# Properties predicted by machine learning for known or invented materials (not first-principles results)

crystal, space group, method, total IR intensity [km/mol]
BeCuPbO9, Pnma, ML-DFT (r2SCAN), 5194
MgZnTi2O6, Pccm, ML-r2SCAN+U and HSE06, 11552